{"compound": "PdLa4In2", "space_group": "Cmmm", "method": "ML-r2SCAN meta-GGA", "elastic modulus c33 [GPa]": 69}
{"compound": "ZrCuIr", "space_group": "No. 187", "method": "ML-r2SCAN meta-GGA", "elastic modulus c33 [GPa]": 259}
{"compound": "NiCoGa", "space_group": "No. 74", "method": "ML-r2SCAN meta-GGA", "elastic modulus c33 [GPa]": 253}
{"compound": "Hg₄CaSe₅", "space_group": "No. 82", "method": "ML-r²SCAN+rVV10", "elastic modulus c33 [GPa]": 58}
{"compound": "MnCuGa₂", "space_group": "No. 123", "method": "ML-r2SCAN meta-GGA", "elastic modulus c33 [GPa]": 151}
{"compound": "BaRh4Sn6", "space_group": "I-42m", "method": "ML-r2SCAN meta-GGA", "elastic modulus c33 [GPa]": 201}
{"compound": "PtIr5", "space_group": "Amm2", "method": "ML-r2SCAN meta-GGA", "elastic modulus c33 [GPa]": 566}
{"compound": "Rh₃MoTe₂Sb₄S₂", "space_group": "No. 156", "method": "ML-r²SCAN+rVV10", "elastic modulus c33 [GPa]": 101}